Estimates, from a fitted model

For each compound: ML-estimated band gap [eV]; ML-estimated Debye θ [K]; ML-estimated average volume per atom [Å³/atom]; ML-estimated enthalpy of formation from the elements [eV/atom]
AgYSnS4: 1.65 238 23 -1.12
CdMgSbF: 1.20 222 21 -1.37
BaAg2SnSe2.9O0.1S: 1.54 164 27 -0.86
VBi(SO4)2: 2.27 338 13.0 -1.65
Ca2AlH7: 3.86 600 10.3 -0.43
TaCd2N3: 1.94 288 14.1 -0.42
Mn0.92Sr0.08ZnAsS3: 2.28 274 22 -0.74
CsNbAg2S4: 2.42 163 28 -0.83